Estimated by a model fitted to DFT

One Ag atom in place of a host Hf atom immediately neighbouring an interstitial Hf atom in ferroelectric orthorhombic HfO2 was studied in ML-HSE06 (remark: shallow levels aren't counted), where its thermodynamic -3/-4 level above the valence band equals 5.61 eV. Within estimated HSE06, the Ni_i defect immediately neighbouring the Zn-on-Ge substitution in diamond-cubic Ge (Fd-3m) (remark: shallow levels aren't counted) is found to have a thermodynamic 0/-1 level above the valence band of 0.04 eV. Substitutional F on the O site adjacent to an extra Fe atom between lattice sites in HfZrO4 (Pc) (an ordered alloy) was studied in ML-predicted HSE06 (remark: shallow levels aren't counted), where its transition level above valence band (+2/+1) equals 3.38 eV. The La-on-Al substitution in the first coordination shell of a single Be atom replacing Al in α-Al2O3 (R-3c) was studied in surrogate HSE06 (remark: shallow levels aren't counted), where its thermodynamic +2/+1 level above the valence band equals 0.51 eV. The Ag_Si-Fe_Si pair in silicon was studied in ML-predicted HSE06 (remark: shallow levels aren't counted), where its transition level above valence band (+1/0) equals 0.35 eV. Within surrogate HSE06, Y at a Si site next to a Li atom at an interstitial site in alpha-quartz SiO2 (remark: shallow levels aren't counted) is found to have a transition level for 0/-2 relative to the VBM of 7.44 eV. Mg on Zr's site next to W on Zr's site in monoclinic ZrO2 was studied in surrogate HSE06 (remark: shallow levels aren't counted), where its energy of the -1/-2 transition above the valence band top equals 3.98 eV. Na on Al's site next to interstitial Na in w-AlN was studied in surrogate HSE06 (remark: shallow levels aren't counted), where its thermodynamic charge transition level (0/-1) from the valence band equals 1.24 eV. Within ML-HSE06, an extra K atom between lattice sites directly beside substitutional Mg on the C site in diamond (remark: shallow levels aren't counted) is found to have a (0/-1) level measured from the valence band maximum of 2.42 eV. Within ML-estimated HSE06, Zr on the In sublattice and one P atom in place of a host O atom on neighbouring sites in bixbyite In2O3 (Ia-3) (remark: shallow levels aren't counted) is found to have a transition level above valence band (+2/0) of 1.76 eV. Within estimated HSE06, the K_i defect with substitutional C on the O site as its nearest neighbour in beta-Ga2O3 (C2/m) (remark: shallow levels aren't counted) is found to have a transition level above valence band (+5/+3) of 1.87 eV. Within ML-predicted HSE06, Sn on Zn's site next to interstitial C in wurtzite ZnO (remark: shallow levels aren't counted) is found to have a ε(+4/+3) − E_V of 0.19 eV. Within surrogate HSE06, I on Se's site next to interstitial H in zinc-blende ZnSe (F-43m) (remark: shallow levels aren't counted) is found to have a transition level above valence band (+2/0) of 1.17 eV. Within estimated HSE06, a single Ti atom replacing Si immediately neighbouring a single Cl atom replacing C in 4H-SiC (remark: shallow levels aren't counted) is found to have a 0/-1 level relative to the VBM of 2.73 eV. Within ML-predicted HSE06, Ca on La's site next to S on O's site in hexagonal La2O3 (remark: shallow levels aren't counted) is found to have a +3/+1 ionization level above the VBM of 1.73 eV. Within estimated HSE06, the 1NN complex of a single Hf vacancy with substitutional Y on the Si site in hafnon (HfSiO4) (remark: shallow levels aren't counted) is found to have a thermodynamic -4/-5 level above the valence band of 3.12 eV. Strontium on the germanium site next to a Ti_Ge substitution in quartz-type GeO2 was studied in ML-estimated HSE06 (remark: shallow levels aren't counted), where its transition level above valence band (+1/0) equals 1.07 eV. Be in place of one Zn atom next to Sr replacing a Ga atom in crystalline InGaZnO4, with Ga and Zn ordered in rows was studied in surrogate HSE06 (remark: shallow levels aren't counted), where its +1/0 thermodynamic level (from VBM) equals 0.54 eV. Within estimated HSE06, Y on In's site next to a vacancy of In in zinc-blende InP (F-43m) (remark: shallow levels aren't counted) is found to have a thermodynamic -1/-2 level above the valence band of 0.71 eV. Zn at a site normally held by Ga and an interstitial Mn atom side by side in zinc-blende GaAs was studied in ML-predicted HSE06 (remark: shallow levels aren't counted), where its transition level above valence band (0/-1) equals 1.23 eV. Within ML-estimated HSE06, a complex of Ca at a Be site and a vacant O site in bromellite (BeO) (remark: shallow levels aren't counted) is found to have a ε(-2/-4) − E_V of 9.09 eV. Substitutional Sb on the Sn site paired with the Na-on-Sn substitution at nearest-neighbour distance in rutile SnO2 (P42/mnm) was studied in surrogate HSE06 (remark: shallow levels aren't counted), where its energy of the +1/0 transition above the valence band top equals 0.44 eV. Within estimated HSE06, the Hf_Si-Na_Si complex in β-Si3N4 (remark: shallow levels aren't counted) is found to have a -1/-2 thermodynamic level (from VBM) of 2.27 eV. A nearest-neighbor pair of interstitial Ni and a Be atom at an interstitial site in wurtzite GaN (P63mc) was studied in estimated HSE06 (remark: shallow levels aren't counted), where its location of ε(+3/+2) above the valence band edge equals 0.7 eV.